Task: estimate the ML-r2SCAN result for a dilute V dopant in body-centered cubic Nb.
Answer: heat of solution from its element 0.25 eV

Q: What does ML-r2SCAN give for a dilute Si dopant in Mn (Im-3m)?
A: The heat of solution from its element is -0.81 eV.

Task: estimate the ML-r2SCAN result for a dilute As dopant in Al (Fm-3m).
Answer: heat of solution from its element 0.78 eV

Task: estimate the ML-r2SCAN result for a dilute Al dopant in fcc Au.
Answer: heat of solution from its element -0.82 eV